Neural-network predictions for possibly hypothetical materials (not first-principles results).

| formula | functional | remark | E_form [eV per atom] |
|---|---|---|---|
| amorphous AlTaTeOx (Al:Ta:Te = 84:9:7) | ML-r²SCAN+rVV10 | a learned potential made the glass | -3.05 |
| amorphous tellurium silicon oxide (Si/(Te+Si) = 0.22) | ML-r²SCAN+rVV10 | a learned potential made the glass | -1.47 |
| amorphous Ti₀.₅₃Ga₀.₄₇Ox | ML-r²SCAN+rVV10 | a learned potential made the glass | -2.74 |
| amorphous Ga–Ge–Se (35 at.% Ga, 33 at.% Ge and 32 at.% Se) | ML-r²SCAN+rVV10 | a learned potential made the glass | -0.24 |
| amorphous Sr-Al-O-N (cation ratio Sr:Al = 59:41, N/(N+O) = 0.5) | ML-r²SCAN+rVV10 | a learned potential made the glass | -2.10 |
| amorphous Ge₀.₃₅La₀.₃₅Nb₀.₃Ox | ML-r²SCAN+rVV10 | a learned potential made the glass | -2.82 |
| amorphous Hf38La31Ti21Mo10 oxide | ML-r²SCAN+rVV10 | a learned potential made the glass | -3.53 |
| amorphous YLaOx (Y:La = 53:47) | ML-r²SCAN+rVV10 | a learned potential made the glass | -3.72 |
| amorphous Fe–Co–B (61 at.% Fe, 22 at.% Co and 17 at.% B) | ML-r2SCAN meta-GGA | a learned potential made the glass | 0.03 |
| amorphous Co47Ta45Ti8 oxide | ML-r²SCAN+rVV10 | a learned potential made the glass | -2.62 |
| amorphous Si₀.₇₁Bi₀.₂₉Ox | ML-r²SCAN+rVV10 | a learned potential made the glass | -2.56 |
| amorphous Ta–Y–Si (58 at.% Ta, 35 at.% Y and 7 at.% Si) | ML-r2SCAN meta-GGA | a learned potential made the glass | 0.15 |
| amorphous Co–B–H (19 at.% Co, 59 at.% B and 22 at.% H, mass density 1.864 g cm⁻³) | ML-r²SCAN+rVV10 | a learned potential made the glass | 0.11 |
| amorphous Ta57Zr34N9 | ML-r2SCAN meta-GGA | a learned potential made the glass | -0.10 |
| amorphous In₀.₅₅Nb₀.₃₃P₀.₁₂Ox | ML-r²SCAN+rVV10 | a learned potential made the glass | -2.33 |
| amorphous Ge₀.₅₇Si₀.₂₇Y₀.₁₆Ox | ML-r²SCAN+rVV10 | a learned potential made the glass | -2.36 |
| amorphous Sb39Ge11Te50 | ML-r²SCAN+rVV10 | a learned potential made the glass | 0.05 |
| amorphous Ge–Te–Se (49 at.% Ge, 24 at.% Te and 27 at.% Se) | ML-r²SCAN+rVV10 | a learned potential made the glass | -0.03 |
| amorphous GeNbOx (Ge:Nb = 82:18) | ML-r²SCAN+rVV10 | a learned potential made the glass | -1.94 |
| amorphous W₀.₃₈Zr₀.₃₅Hf₀.₁₉Te₀.₀₈Ox | ML-r²SCAN+rVV10 | a learned potential made the glass | -2.84 |
| amorphous antimony-selenium (25 at.% Sb and 75 at.% Se) | ML-r²SCAN+rVV10 | a learned potential made the glass | -0.06 |
| amorphous Ta85Nb15 oxide | ML-r²SCAN+rVV10 | a learned potential made the glass | -3.00 |
| amorphous Te44Y29C27 oxide | ML-r²SCAN+rVV10 | a learned potential made the glass | -2.15 |
| amorphous Sb48Ge19Te33 | ML-r²SCAN+rVV10 | a learned potential made the glass | 0.09 |
| amorphous silicon-sulfur (10 at.% Si and 90 at.% S) | ML-r²SCAN+rVV10 | a learned potential made the glass | -0.14 |
| amorphous Hf-Zr-Al-O-N (cation ratio Hf:Zr:Al = 77:18:5, N/(N+O) = 0.5) | ML-r²SCAN+rVV10 | a learned potential made the glass | -2.67 |
| amorphous Bi28Se43Te29 | ML-r²SCAN+rVV10 | a learned potential made the glass | -0.15 |
| amorphous Ti₀.₄₂Si₀.₂₅Nb₀.₁₈Zr₀.₁₅Ox | ML-r²SCAN+rVV10 | a learned potential made the glass | -3.16 |
| amorphous Si50Al37Sr13 oxide | ML-r²SCAN+rVV10 | a learned potential made the glass | -3.13 |
| amorphous Y-La-Nb-O-N (cation ratio Y:La:Nb = 46:41:13, N/(N+O) = 0.39) | ML-r²SCAN+rVV10 | a learned potential made the glass | -2.81 |
| amorphous As–B–Te (23 at.% As, 37 at.% B and 40 at.% Te) | ML-r²SCAN+rVV10 | a learned potential made the glass | 0.06 |
| amorphous La₀.₃₃Hf₀.₂₉Zr₀.₂₅Ti₀.₁₃Ox | ML-r²SCAN+rVV10 | a learned potential made the glass | -3.70 |